Estimated by a model fitted to DFT

* cubic SrTl(111)/L21 Co2FeAl(100) interface: estimated r2SCAN+rVV10 work of separation 2.3 J/m^2
* cubic Sc3InN(100)/tetragonal BiOI(001) interface: estimated r2SCAN+rVV10 (remark: this method failed a lab check: work of separation) work of separation 0.7 J/m^2